Estimates for ideal, clean interfaces

Zn(0001) on TaSi2(10−11) (C40 structure) by ML-predicted r2SCAN+rVV10 (remark: this method has passed no lab check, and failed one on pairs that react) -> interfacial work of separation 2.13 J m-2
SrGa4(112) deposited on TaP(101) by ML-predicted r2SCAN+rVV10 -> interfacial work of separation 2 J m-2
Pbcn V2C(010) on Im-3m Ta(110) by ML-predicted r2SCAN+rVV10 -> interfacial work of separation 5.28 J m-2
α-silicon nitride-type Si3N4(10−10)/Ce(001) interface by ML-predicted r2SCAN+rVV10 (remark: this method failed its lab check) -> interfacial work of separation 3.2 J m-2
cubic ZnS(110) deposited on Cu3TaS4(110) by ML-predicted r2SCAN+rVV10 -> interfacial work of separation 0.8 J m-2
HfTe2(0001) deposited on Al(100) by ML-predicted r2SCAN+rVV10 -> interfacial work of separation 0.43 J m-2
R-3m B6P(10-11) on P-31m BaSb2O6(10-11) by ML-predicted r2SCAN+rVV10 -> interfacial work of separation 2.63 J m-2
Mo2GaC(0001) deposited on TiTc(111) by ML-predicted r2SCAN+rVV10 -> interfacial work of separation 5.13 J m-2
Zr3Te(100) deposited on GaAs(100) by ML-predicted r2SCAN+rVV10 (remark: this method failed a lab check: work of separation) -> interfacial work of separation 3.07 J m-2
CdCl2(0001) deposited on Li2S(111) by ML-predicted r2SCAN+rVV10 -> interfacial work of separation 0.31 J m-2
YB2(11-20) deposited on YSi(001) by ML-predicted r2SCAN+rVV10 -> interfacial work of separation 2.18 J m-2
Pm-3m AuZn(110) on C2/m Zn2V2O7(110) by ML-predicted r2SCAN+rVV10 (remark: this method failed a lab check: work of separation) -> interfacial work of separation 0.83 J m-2
I41/amd Zr9S2(001) on Pm-3n V3Sb(100) by ML-predicted r2SCAN+rVV10 -> interfacial work of separation 3.77 J m-2
Ta5Si3(110) deposited on TiAl3(101) by ML-predicted r2SCAN+rVV10 -> interfacial work of separation 4.53 J m-2
Pt2Si3(0001) deposited on monoclinic MoO2(100) by ML-predicted r2SCAN+rVV10 -> interfacial work of separation 2.12 J m-2
P-31m Ta2N(10-10) on Pnma Ca2Ge(001) by ML-predicted r2SCAN+rVV10 (remark: this method failed a lab check: work of separation) -> interfacial work of separation 2.08 J m-2
NaCl(110) deposited on Sr2In2O5(100) by ML-predicted r2SCAN+rVV10 -> interfacial work of separation 0.68 J m-2
InSe(0001) [P63/mmc] deposited on Mg3Sb2(0001) by ML-predicted r2SCAN+rVV10 -> interfacial work of separation 0.37 J m-2
P-6m2 WN(10-10) on Fm-3m LiCl(100) by ML-predicted r2SCAN+rVV10 (remark: this method failed a lab check: work of separation) -> interfacial work of separation 0.27 J m-2
P63/mmc Hf2S(0001) on P63/mmc InSe(0001) by ML-predicted r2SCAN+rVV10 (remark: this method failed a lab check: work of separation) -> interfacial work of separation 2.56 J m-2
F-43m NdPdBi(110) on R-3m KErTe2(10-14) by ML-predicted r2SCAN+rVV10 -> interfacial work of separation 0.83 J m-2
Zr2Ni(110) deposited on FePt(101) by ML-predicted r2SCAN+rVV10 -> interfacial work of separation 4.27 J m-2
YVO4(110)/Mg(0001) interface by ML-predicted r2SCAN+rVV10 (remark: this method failed a lab check: a work of adhesion's change between two substrates) -> interfacial work of separation 0.83 J m-2
P-3m1 PtTe2(0001) on C2/m As2Te3(100) by ML-predicted r2SCAN+rVV10 (remark: this method failed a lab check: work of separation) -> interfacial work of separation 0.24 J m-2
MgF2(110) deposited on BaNiO3(10-10) by ML-predicted r2SCAN+rVV10 -> interfacial work of separation 0.38 J m-2
Mo2N(001) deposited on Ir4Si5(001) by ML-predicted r2SCAN+rVV10 -> interfacial work of separation 3.34 J m-2
CuAu(101) on N-ended TaN(10−12) (tungsten carbide structure) by ML-predicted r2SCAN+rVV10 (remark: this method has passed no lab check, and failed one on pairs that react) -> interfacial work of separation 1.52 J m-2
Au(100) deposited on Bi2Te3(0001) by ML-predicted r2SCAN+rVV10 (remark: this method failed a lab check: work of separation) -> interfacial work of separation 0.87 J m-2
Pm-3m LaPb3(111) on P-3m1 CaMg2As2(0001) by ML-predicted r2SCAN+rVV10 (remark: this method failed a lab check: work of separation) -> interfacial work of separation 0.74 J m-2
Pbam Pb3O4(110) on P-3m1 Li2CeP2(0001) by ML-predicted r2SCAN+rVV10 -> interfacial work of separation 0.75 J m-2
ScSi(001) deposited on MgBr2(0001) by ML-predicted r2SCAN+rVV10 (remark: this method failed a lab check: work of separation) -> interfacial work of separation 0.31 J m-2
Fd-3m Lu2Ti2O7(110) on F-43m LiZnP(110) by ML-predicted r2SCAN+rVV10 -> interfacial work of separation 0.66 J m-2